Surrogate-model predictions for known or invented materials (not simulated directly)

Calculations on Sc on Ti's site in SrTi6O13 in C2 with an ML model of the study of a defect (r2SCAN, against HSE06's band edges) (remark: further charges may be stable) yield an E_form (mid-gap Fermi level, growth conditions favoring the defect) of 0.68 eV.
Calculations on monoclinic PtGeTe3 in Cm, No. 8 with ML-r2SCAN+rVV10 yield a heat of formation of -0.21 eV per atom.
Calculations on triclinic SrMnSe2S in P-1, No. 2 with ML-HSE06 yield an optical dielectric constant of 11.9.
With ML-r2SCAN, we obtain for a rhombohedral NiV(02-21) slab in R-3m, No. 166 an E_vac − EF of 4.34 eV.
Calculations on an orthorhombic PdCuP2(011) slab in Pmmn, No. 59 with ML-r2SCAN yield an E_vac − EF of 5.08 eV.
Calculations on tetragonal Pt5RhSi in P4/mmm, No. 123 with ML-PBEsol yield a modulus of rigidity of 82 GPa.
Calculations on N on O's site in AlNbO4 in P2/c with ML-r2SCAN with HSE06 band edges (remark: further charges may be stable) yield a (0/−) charge transition level above the VBM of 2.11 eV.
With ML-r2SCAN, we obtain for monoclinic Mg4BeHf10O25 in P2/c, No. 13 an optical dielectric constant of 3.95.